{"formula": "tetragonal NiZn2InSe4", "sg": "I-42m", "case": "Ni antisite on the Zn site (NiZn)", "xc": "ML-r²SCAN with HSE06 band edges", "remark": "further charges may be stable", "(0/1−) charge transition level above the VBM [eV]": 1.2}
{"formula": "ML phosphorene supported on aluminum(111)", "xc": "ML-r²SCAN+rVV10 with HSE06 band edges", "remark": "this method failed a lab check", "Ec − EF at the interface [eV]": 0.4}
{"formula": "cubic titanium carbide (100) on a trigonal aluminum arsenate (01-12) substrate", "xc": "ML-r²SCAN+rVV10 with HSE06 band edges", "remark": "this method failed a lab check", "Ec − EF at the interface [eV]": 2.1}
{"formula": "orthorhombic BiInS3", "sg": "Pnma", "case": "Sn incorporated on the Bi sublattice (SnBi), at the defect's most favorable μ limit", "xc": "ML-r²SCAN+rVV10 with HSE06 band edges", "remark": "further charges may be stable", "defect formation energy with EF halfway between the VBM and CBM [eV]": 0.5}
{"formula": "orthorhombic Sc4GaFeIr6W3(100) surface", "sg": "Pnma", "xc": "ML-DFT (r2SCAN)", "electron work function [eV]": 4.1}
{"formula": "R-3m Ba2PCl(0001) on I4/mmm Ca4As2O(001)", "xc": "ML-r²SCAN+rVV10 with HSE06 band edges", "VBO (film − the substrate) [eV]": -0.1}
{"formula": "amorphous Ga56Si44 oxynitride with 33% N", "xc": "ML-DFT (r2SCAN)", "remark": "a learned potential made the glass", "estimated bandgap with tail states [eV]": 2.7}
{"formula": "junction between Ga0.125In0.875As and Al0.25Ga0.75As0.1875Sb0.8125, strained to In0.625Al0.375As (001)", "xc": "ML-HSE06 + spin-orbit coupling", "remark": "this method failed a lab check", "CBO (second layer − the first layer) [eV]": 1.0}
{"formula": "melt-quenched amorphous Ga2Te7Se", "xc": "ML-r²SCAN+rVV10", "remark": "a learned potential made the glass", "Young's modulus [GPa]": 22}
{"formula": "ML hafnium diselenide supported on gold(110)", "xc": "ML-r²SCAN+rVV10", "unrelaxed interfacial cleavage energy [J/m^2]": 0.7}
{"formula": "LuMo–hafnium oxide interface, interfacial oxygen 2 nm⁻²", "xc": "ML-DFT (r2SCAN)", "remark": "a learned potential made the glass; this method failed a lab check", "metal gate effective work function [eV]": 3.4}
{"formula": "Ca5(AsO4)3Cl", "sg": "P63", "xc": "ML-DD-r²SCANH with spin-orbit coupling", "estimated band gap Eg [eV]": 7.7}
{"formula": "trigonal PB4H8F", "sg": "P3", "xc": "ML-hybrid DFT (HSE06)", "estimated band gap Eg [eV]": 6.5}
{"formula": "orthorhombic As(SO4)F3", "sg": "P2_12_12_1", "xc": "ML-r²SCAN+rVV10", "valence-band hole effective mass [m_e]": 12}
{"formula": "trigonal PI", "sg": "P-3m1", "xc": "ML-r²SCAN+rVV10", "formation energy from the elements [eV/atom]": 0.1}
{"formula": "junction between Al0.875In0.125N and In0.0625Al0.875Ga0.0625N, strained to Al0.375Ga0.625N (0001)", "xc": "ML-HSE06 + spin-orbit coupling", "remark": "this method failed a lab check", "VBO (first layer − the second layer) [eV]": 0.1}
{"formula": "monoclinic Cs2CuAuGe6", "sg": "P2_1", "xc": "ML-r²SCAN+rVV10", "estimated band gap Eg [eV]": 0.6}
{"formula": "amorphous B45Si31Al24 oxide", "xc": "ML-DFT (r2SCAN)", "remark": "a learned potential made the glass", "static relative permittivity εr": 4.2}
{"formula": "ZnScNb2N5", "sg": "P1", "xc": "ML-DFT (r2SCAN)", "r2SCAN electronic dielectric constant": 10}
{"formula": "cubic Cu6GeMoS8", "sg": "F-43m", "xc": "ML-DFT (r2SCAN)", "estimated band gap Eg [eV]": 0.5}
{"formula": "largely disordered PdIn–hafnium oxide interface, interfacial oxygen 4.5 nm⁻²", "xc": "ML-DFT (r2SCAN)", "remark": "a learned potential made the glass", "work of separation with slabs frozen at the interface geometry [J/m^2]": 2.9}
{"formula": "triclinic Co8Al8O7N8Se", "sg": "P1", "xc": "ML-hybrid DFT (HSE06)", "estimated band gap Eg [eV]": 2.1}
{"formula": "tetragonal RbNa3(O2)4", "sg": "I4/mmm", "xc": "ML-DFT (r2SCAN)", "formation energy from the elements [eV/atom]": -0.8}
{"formula": "triclinic Al3In4Sb4AsP2", "sg": "P-1", "xc": "ML-r²SCAN and r²SCAN+rVV10", "ion-clamped dielectric constant": 11}
{"formula": "rhombohedral TlBiBr6", "sg": "R-3", "xc": "ML-r²SCAN+U", "valence-band hole effective mass [m_e]": 2.1}
{"formula": "Na3BiO3", "sg": "I-43m", "case": "As on Bi's site", "xc": "ML-DD-RSH-CAM", "remark": "further charges may be stable", "(1+/0) charge transition level above the VBM [eV]": 1.8}
{"formula": "tetragonal Ti3B2(001) surface", "sg": "P-42_1m", "xc": "ML-DFT (r2SCAN)", "surface energy per unit area [J/m^2]": 2.6}
{"formula": "trigonal beryllium orthosilicate(10-12) surface", "sg": "P-3m1", "xc": "ML-DFT (r2SCAN)", "surface energy per unit area [J/m^2]": 1.1}
{"formula": "monoclinic BaLa2Si2O8", "sg": "C2/c", "xc": "ML-DFT (r2SCAN)", "remark": "without LO-TO splitting", "top zone-centre optical mode [cm^-1]": 984}
{"formula": "orthorhombic Ti2AlGe3(011) surface", "sg": "Amm2", "xc": "an ML model of the study of adsorption in HSE06+D4 (starting from r²SCAN's structures)", "ΔE_F* (HSE06+D4) [eV]": -1.5}
{"formula": "monoclinic Co6Zn5Ga", "sg": "P2/m", "xc": "ML-DFT (r2SCAN)", "ωp [eV]": 4.1}
{"formula": "Mg impurity in Ru at T = 850 K", "xc": "ML-DFT (r2SCAN)", "free energy of grain boundary segregation [eV]": -0.6}